Output of a DFT surrogate for real and hypothetical materials (not calculations)

## MgAl2Ge2O8 in P-3c1
ML-r²SCAN results
hole Fröhlich parameter αh: 6.4

## NaNdTe2 in Fd-3m
ML-r²SCAN+rVV10 and r²SCAN results
hole Fröhlich parameter αh: 1.65

## Ca2Cu2ThS5 in C2/m
ML-r²SCAN results
hole Fröhlich parameter αh: 1.86

## Rb2Ni2UTe4 in P-1
ML-r²SCAN+rVV10 and r²SCAN results
hole Fröhlich parameter αh: 1.92

## CsNaHfS3 in Cmcm
ML-r²SCAN+rVV10 and r²SCAN results
hole Fröhlich parameter αh: 3.5

## Li8N2S in I41md
ML-r²SCAN results
hole Fröhlich parameter αh: 4.3

## YInBr4 in C2/m
ML-r²SCAN+rVV10 and r²SCAN results
hole Fröhlich parameter αh: 3.9

## ordered Sn0.25Ge0.5Si0.25 in I-42d
ML-r²SCAN results
hole Fröhlich parameter αh: 0.0112

## HoIn2O4I in P4/mmm
ML-r²SCAN results
hole Fröhlich parameter αh: 3.00

## Sc3Ga5O12 in Ia-3d
ML-r²SCAN results
hole Fröhlich parameter αh: 5.5

## ordered MgTe0.5S0.5 in I-42d
ML-r²SCAN+rVV10 and r²SCAN results
hole Fröhlich parameter αh: 1.54

## GaSi3C3N in Pm
ML-r²SCAN results
hole Fröhlich parameter αh: 0.70

## Ba2Y2S5 in P-1
ML-r²SCAN+rVV10 and r²SCAN results
hole Fröhlich parameter αh: 2.66

## SrAs2O6 in P-31m
ML-r²SCAN results
hole Fröhlich parameter αh: 7.2

## SrAg2SiSe3Te in P1
ML-r²SCAN+rVV10 and r²SCAN results
hole Fröhlich parameter αh: 1.19

## ordered CaSe0.8S0.2 in Immm
ML-r²SCAN+rVV10 and r²SCAN results
hole Fröhlich parameter αh: 1.63

## Rb2NaYI6 in Cc
ML-r²SCAN+rVV10 and r²SCAN results
hole Fröhlich parameter αh: 6.4

## Na3BiSb6S12 in P-3
ML-r²SCAN+rVV10 and r²SCAN results
hole Fröhlich parameter αh: 2.17

## HoAgSe2 in Pnma
ML-r²SCAN results
hole Fröhlich parameter αh: 1.32

## Nd3ScSn2O10 in Pnma
ML-r²SCAN results
hole Fröhlich parameter αh: 3.9

## Li2InBSe4 in I-4
ML-r²SCAN results
hole Fröhlich parameter αh: 1.14

## Na6HgBr6Cl2 in Fm-3m
ML-r²SCAN+rVV10 and r²SCAN results
hole Fröhlich parameter αh: 7.3

## K5CdSnP5 in C2
ML-r²SCAN results
hole Fröhlich parameter αh: 2.42

## SnV2O7 in Pa-3
ML-r²SCAN results
hole Fröhlich parameter αh: 6.1